At the ML-r2SCAN+rVV10 level, I₂In₂O₁₀Zn [R3] shows a formation energy per atom of -0.98 eV atom⁻¹. At the ML-r2SCAN level, Ag₂Ga₁₃Pt₁₀Sn₄ [Fmmm] shows a formation energy per atom of -0.47 eV atom⁻¹. At the ML-r2SCAN level, VZnMnGa [F-43m] shows a formation energy per atom of -0.18 eV atom⁻¹. According to ML-r2SCAN, B₈HfNiRh₂Ti [Pm] has a formation energy per atom of -0.55 eV atom⁻¹. At the ML-r2SCAN level, Fe₄PdZn₅ [P4/mmm] shows a formation energy per atom of -0.08 eV atom⁻¹. According to ML-r2SCAN, Ag₇Ir₃ [Cmmm] has a formation energy per atom of 0.16 eV atom⁻¹. According to ML-r2SCAN+U, NiO₄ZnZr [P1̄] has a formation energy per atom of -2.41 eV atom⁻¹. At the ML-HSE06 level, CsSbSn [P3m1] shows a formation energy per atom of -0.39 eV atom⁻¹.